Estimated by a model fitted to DFT

surrogate r2SCAN+rVV10 run on tetragonal MnAl(001) on MgCu2-type ZrW₂(100) finished: ideal work of separation (W_sep) = 4.71 J m⁻²
surrogate r2SCAN+rVV10 run on orthorhombic FeSe₂(101) on B1 MgO(100) finished: ideal work of separation (W_sep) = 0.44 J m⁻²
surrogate r2SCAN+rVV10 run on orthorhombic MoGe₂(001) on zircon-type ThSiO₄(100) (remark: this method failed a lab check: work of separation) finished: ideal work of separation (W_sep) = 1.45 J m⁻²
surrogate r2SCAN+rVV10 run on Cmc21 Ag5SbS4(010) on P-3m1 CaMg2As2(0001) finished: ideal work of separation (W_sep) = 0.54 J m⁻²